Machine-learning estimates, not calculations

| Crystal | Space group | System | Method | Remark | Result |
|---|---|---|---|---|---|
| low quartz (SiO2) | - | P_Si-Sr_Si complex | surrogate HSE06 | - | defect-pair binding energy for P_Si(+1) + Sr_Si(-1) → P_Si–Sr_Si(0) 1.87 eV |
| 4H-SiC | - | Pt_C-Sn_Si complex | ML-HSE06 | - | energy released by the reaction Pt_C(+2) + Sn_Si(0) → Pt_C–Sn_Si(+2) 0.33 eV |
| monoclinic HfO2 | P21/c | nearest-neighbor pair of an O interstitial and an extra, interstitial Cr atom | estimated HSE06 | shallow levels aren't counted | energy of the +4/+3 transition above the valence band top 1.13 eV |
| diamond cubic Si | Fd-3m | Sb_Si-Mn_i pair | estimated HSE06 | - | binding energy (positive if they attract) (Fermi level at the valence band's top) -0.63 eV |
| wurtzite AlN | - | K on the Al site paired with a Zr atom occupying an Al site | estimated HSE06 | - | reaction energy gain for K_Al(0) + Zr_Al(+1) → K_Al–Zr_Al(+1) 0.5 eV |
| θ-Al2O3 | - | Cl at an interstitial site with Hf on the Al sublattice as its nearest neighbour | ML-estimated HSE06 | - | equilibrium binding energy at the valence band's top -0.49 eV |
| bixbyite In2O3 | - | substitutional W on the In site immediately neighbouring substitutional W on the In site | estimated HSE06 | shallow levels aren't counted | +5/+4 thermodynamic level (from VBM) 1.85 eV |